Surrogate-model predictions

When Ni2B(211) (I4/mcm) with a ZrSi2(010) (Cmcm) overlayer is calculated with ML-predicted r2SCAN+rVV10, the work of separation W_sep is 4 J/m2.

When CuAu(001) (P4/mmm) with a LaCu2(10-11) (P6/mmm) overlayer is calculated with ML-predicted r2SCAN+rVV10, the work of separation W_sep is 2.8 J/m2.

We ran ML-predicted r2SCAN+rVV10 on I4/m Ti5Se4(110) on I4/mcm TiSb2(101) and found that its work of separation W_sep is 1 J/m2.

We ran ML-predicted r2SCAN+rVV10 on LuIr2(110) (Fd-3m) with a LaCuO3(10-14) (R-3c) overlayer and found that its work of separation W_sep is 4.3 J/m2.

When MoSi2(110) covered by Ti(0001) is calculated with ML-predicted r2SCAN+rVV10 (remark: this method has passed no lab check, and failed one on pairs that react), the work of separation W_sep is 4.6 J/m2.

We ran ML-predicted r2SCAN+rVV10 on CrSBr(001) (Pmmn) with a SrMg2Sb2(10-11) (P-3m1) overlayer and found that its work of separation W_sep is 0.2 J/m2.

We ran ML-predicted r2SCAN+rVV10 on RuB2(110) (Pmmn) with a TiAlN2(001) (P4/mmm) [rock salt (100)] overlayer and found that its work of separation W_sep is 2.8 J/m2.

When NaCl(110) (Fm-3m) with a Rb2Se(110) (Fm-3m) overlayer is calculated with ML-predicted r2SCAN+rVV10, the work of separation W_sep is 0.5 J/m2.